GaP(110) on a BaSnO3(110) substrate by ML-r²SCAN+rVV10 (remark: this method failed a lab check) => work per unit area to separate the interface into two free surfaces 1.4 J m-2
LaSc3O6 (Ia-3), neutral O vacancy, O-rich by ML-r2SCAN meta-GGA => E_form 6.5 eV
CuAgGaSe2S (C222), (001) surface plane by ML-r2SCAN meta-GGA => surface formation energy 0.4 J m-2
GaAs(100)/LaTe interface by ML-r2SCAN meta-GGA => interfacial energy per unit area (γ_int) 0.1 J m-2
Sn3SiO8 (P-421m) by ML-r2SCAN meta-GGA => r2SCAN-calculated ε_inf 4.0
amorphous La47Si38Ta15 oxynitride with 21% N by ML-HSE06 hybrid DFT (remark: a learned potential made the glass) => predicted band gap including tail states 4.2 eV
Ag2V2Te3 (P63/mmc) by ML-r2SCAN meta-GGA => electron effective mass 1.2 mₑ
YZn3As3 (P63/mmc) by ML-r2SCAN meta-GGA => predicted VBM–CBM gap 0.4 eV
C6NiTe3 (Amm2), (113) surface plane by ML-r2SCAN meta-GGA => surface formation energy 0.2 J m-2
film of Sn(100) on Ni2Si(101) by ML-r²SCAN+rVV10 (remark: this method failed a lab check) => reversible work per unit area to separate the interface into two free surfaces 2.2 J m-2
Gd2Cu(CrO4)2(TeO3)2 (P-1) by ML-r²SCAN+U => shear modulus of elasticity 38 GPa
CaMnZr2O6 (R3) by ML-HSE06 hybrid DFT => predicted VBM–CBM gap 4.8 eV
Sr3V3Sb2O14 (P-1) by ML-r2SCAN meta-GGA => r2SCAN-calculated ε_inf 4.0
InCoF4 (C2/c), pair of Co_In and In_Co antisite defects, charge: 0 by ML-r2SCAN meta-GGA => E_f (close antisite pair) 0.9 eV
film of W(110) on B-terminated Mo2B(001) by ML-r²SCAN+rVV10 (remark: this method failed a lab check) => reversible work per unit area to separate the interface into two free surfaces 5.6 J m-2
ScCuO3 (Pnma) by ML-HSE06 hybrid DFT => high-frequency relative permittivity 7.6
Ca4PI5 (C2/m) by ML-DD-RSH-CAM with spin-orbit coupling => predicted VBM–CBM gap 3.6 eV
Y2BeAgPt4 (R3m) by ML-r2SCAN meta-GGA => ωp 4.2 eV
SrNiP2O7 (P-1) by ML-HSE06 hybrid DFT => high-frequency relative permittivity 2.8
O-terminated diamond(100)/Mo3Si interface by ML-r2SCAN meta-GGA => interfacial energy per unit area (γ_int) -1.5 J m-2
Li15Sr3N7 (P3m1) by ML-GW (G₀W₀@r²SCAN) => predicted VBM–CBM gap 2.1 eV
amorphous Be0.6Ti0.4O1.4 on monolayer WSe2 by ML-r²SCAN with hybrid band edges (remark: a learned potential made the glass; this method failed a lab check) => electron tunneling barrier 0.5 eV
Tl2ReF6 (Fm-3m) by ML-r2SCAN meta-GGA => isotopically pure average lattice thermal conductivity at 300 K (r2SCAN, BTE) 0.6 W/mK
amorphous SiO2/HfO2 with an oxide layer of 50% Ge and 50% Nb by ML-r2SCAN meta-GGA (remark: a learned potential made the glass; this method failed a lab check; the HfO2 is largely crystalline) => ΔVt -0.15 V